Within ML-DFT-r2SCAN, Ga$_4$Mo$_4$Rh$_7$Au intermetallic (Fm$\bar{3}$m, #225) is found to have a second-order elastic constant C$_{44}$ of 99.9 GPa. hafnium bismuth telluride (HfBi$_3$Te$_9$) (Cc, #9) was studied in ML-r2SCAN+U and HSE06, where its frequency of the highest polar LO mode equals 171 cm-1. beryllium tungsten molybdenum nitride (Be$_3$WMo$_2$N$_6$) (P6$_3$cm, #185) was studied in ML-r2SCAN shifted to the HSE06 gap, where its optical absorption edge at 10 μm⁻¹ (direct transitions only) equals 2.76 eV. Within ML-DFT-HSE06, silver manganese chloride (Ag$_4$MnCl$_5$) (I4, #79) is found to have a predicted fundamental gap including spin–orbit effects of 2.19 eV.